Machine-learning estimates, not calculations

| crystal | symmetry | case | functional | remark | result |
|---|---|---|---|---|---|
| hafnium zirconium oxide (HfZrO4) | Pc, No. 7 | Mg–vacancy defect pair (MgHf–VHf), an ordered alloy | estimated HSE06 hybrid DFT | shallow levels aren't counted | ε(6-/4-) − Ev 2.4 eV |
| monoclinic HfO2 | P21/c, No. 14 | Si–vacancy defect pair (SiO–VHf) | surrogate HSE06 hybrid DFT | shallow levels aren't counted | ε(0/2+) − Ev 2.84 eV |
| α-quartz SiO2 | P3221, No. 154 | C–O defect pair (CO–OSi) | estimated HSE06 hybrid DFT | shallow levels aren't counted | ε(-/0) − Ev 4.93 eV |
| wurtzite AlN | P63mc | Ge on Al's site next to Mn on Al's site | ML-predicted HSE06 hybrid DFT | shallow levels aren't counted | ε(2-/0) − Ev 5.15 eV |